1. Cs<sub>4</sub>KTlTi<sub>2</sub>O<sub>7</sub> (P2<sub>1</sub>), (10-2) slab, from the bulk band edges: ML-r2SCAN meta-GGA ionization potential 3.44 eV
2. Se<sub>2</sub>S (P2<sub>1</sub>/c), (100) slab, from the bulk band edges: ML-HSE06 hybrid DFT ionization potential 5.80 eV
3. Cu<sub>3</sub>NbS<sub>4</sub> (P-43m), (100) slab, from the bulk band edges: ML-HSE06 hybrid DFT ionization potential 5.24 eV
4. MgZn<sub>2</sub>S<sub>3</sub> (Imm2), (110) slab, from the bulk band edges: ML-r²SCAN+rVV10 ionization potential 6.50 eV
5. Ca<sub>2</sub>MnO<sub>4</sub> (I4/mmm), (100) slab, from the bulk band edges: ML-r²SCAN+U ionization potential 5.05 eV
6. Rb<sub>2</sub>NaTaSe<sub>4</sub> (Fddd), (013) slab, from the bulk band edges: ML-r²SCAN+rVV10 ionization potential 4.94 eV
7. KEr<sub>2</sub>CuSe<sub>4</sub> (Cmcm), (130) slab, from the bulk band edges: ML-r2SCAN meta-GGA (remark: 4f levels left out) ionization potential 4.35 eV
8. ordered Al<sub>0.875</sub>Ga<sub>0.125</sub>P (F-43m), (100) slab, from the bulk band edges: ML-r²SCAN+rVV10 ionization potential 5.65 eV
9. In<sub>6</sub>WO<sub>12</sub> (R-3), (11-20) slab, from the bulk band edges: ML-HSE06 hybrid DFT ionization potential 6.79 eV
10. CuCa<sub>2</sub>AlTe<sub>4</sub> (I-42m), (001) slab, from the bulk band edges: ML-HSE06 hybrid DFT ionization potential 6.01 eV
11. MgF<sub>2</sub> (P4<sub>2</sub>/mnm), (100) slab, from the bulk band edges: ML-r2SCAN meta-GGA ionization potential 10.39 eV
12. Al4SiS8 (F-43m), (100) surface, from the bulk band edges: ML-r2SCAN meta-GGA ionization potential 6.07 eV
13. Ca<sub>3</sub>Ga<sub>2</sub>N<sub>4</sub> (C2/c), (110) slab, from the bulk band edges: ML-r2SCAN meta-GGA ionization potential 3.06 eV
14. Ba<sub>5</sub>Ta<sub>2</sub>O<sub>10</sub> (Cmc2<sub>1</sub>), (100) slab, from the bulk band edges: ML-r2SCAN meta-GGA ionization potential 3.38 eV
15. Cd<sub>12</sub>Ga<sub>2</sub>Ge<sub>3</sub>S<sub>19</sub> (R3m), (0001) slab, from the bulk band edges: ML-r²SCAN+rVV10 ionization potential 5.66 eV
16. BaPoO<sub>3</sub> (Pnma), (210) slab, from the bulk band edges: ML-HSE06 hybrid DFT ionization potential 5.01 eV
17. Ca<sub>3</sub>Sn<sub>2</sub> (P4<sub>3</sub>2<sub>1</sub>2), (105) slab, from the bulk band edges: ML-HSE06 hybrid DFT ionization potential 3.39 eV
18. KTmZrSe4 (P-1), (121) surface, from the bulk band edges: ML-r²SCAN+rVV10 (remark: 4f levels left out) ionization potential 5.39 eV
19. K<sub>2</sub>Pb<sub>2</sub>Si<sub>2</sub>O<sub>7</sub> (P-3m1), (01-12) slab, from the bulk band edges: ML-r2SCAN meta-GGA ionization potential 5.51 eV
20. Zr<sub>2</sub>ON<sub>2</sub> (I4/mmm), (100) slab, from the bulk band edges: ML-HSE06 hybrid DFT ionization potential 5.29 eV
21. CaCdSi<sub>2</sub>P<sub>4</sub> (I-4), (301) slab, from the bulk band edges: ML-HSE06 hybrid DFT ionization potential 5.24 eV
22. ScPO4 (Immm), (011) surface, from the bulk band edges: ML-HSE06 hybrid DFT ionization potential 8.01 eV
23. K<sub>2</sub>OsCSF<sub>5</sub> (Pnma), (100) slab, from the bulk band edges: ML-r²SCAN+rVV10 ionization potential 5.11 eV
24. CaWO4 (I41/amd), (101) surface, from the bulk band edges: ML-r2SCAN meta-GGA ionization potential 6.65 eV